Estimated by a model fitted to DFT

- 4H-SiC (space group P6$_{3}$mc, hexagonal), defect pair of indium at the silicon position and a silicon monovacancy (In$_\text{Si}$–V$_\text{Si}$): ML-predicted HSE06 binding energy (positive if they attract) (In_Si(-1) + v_Si(0) → In_Si–v_Si(-1)) 0.16 eV